cubic TiPtSb (100) (I4̄3m), from the bulk band edges; ML-r2SCAN meta-GGA; E_vac − E_VBM 4.7 eV
Li2AlSiNiSe5 (Pmn21), (120) surface, from the bulk band edges; ML-r2SCAN meta-GGA; E_vac − E_VBM 5.3 eV
orthorhombic SrCuTiS₃ (001) (Cmcm), from the bulk band edges; ML-r²SCAN+rVV10; E_vac − E_VBM 4.1 eV
triclinic SrLaCuOsO₆ (112) (P1), from the bulk band edges; ML-r2SCAN meta-GGA; E_vac − E_VBM 5.0 eV
monoclinic LiSr₃OsO₆ (201) (C2), from the bulk band edges; ML-HSE06 hybrid DFT; E_vac − E_VBM 4.1 eV
Ba3La2Ta2CuO12 (I4/mmm), (116) surface, from the bulk band edges; ML-HSE06 hybrid DFT; E_vac − E_VBM 6.0 eV
tetragonal AgCu₂AsS₄ (101) (I4̄), from the bulk band edges; ML-HSE06 hybrid DFT; E_vac − E_VBM 5.8 eV
ZrSe2S (P21/m), (100) surface, from the bulk band edges; ML-r²SCAN+rVV10; E_vac − E_VBM 5.5 eV
trigonal Y₂Bi₂As₂Se₃ (011̄2) (P3̄m1), from the bulk band edges; ML-HSE06 hybrid DFT; E_vac − E_VBM 4.7 eV
triclinic Rb₂PdGeF₈ (010) (P1̄), from the bulk band edges; ML-HSE06 hybrid DFT; E_vac − E_VBM 6.9 eV
monoclinic CaSc₄Al₂TeN₆ (011) (P2/m), from the bulk band edges; ML-HSE06 hybrid DFT; E_vac − E_VBM 3.8 eV
tetragonal Rb₂ZnTe₂ (102) (P4₂/mcm), from the bulk band edges; ML-HSE06 hybrid DFT; E_vac − E_VBM 4.3 eV